Machine-learning estimates, not calculations

| Formula | Symmetry | System | Method | Remark | Result |
|---|---|---|---|---|---|
| monoclinic HfO2 | P21/c | substitutional Ba on the Hf sublattice next to interstitial Na | estimated HSE06 | shallow levels aren't counted | (+1/-1) level measured from the valence band maximum 1.39 eV |
| α-Al2O3 | - | Hf on Al's site next to interstitial Cu | ML-estimated HSE06 | shallow levels aren't counted | ε(-1/-2) above the valence band maximum 7.72 eV |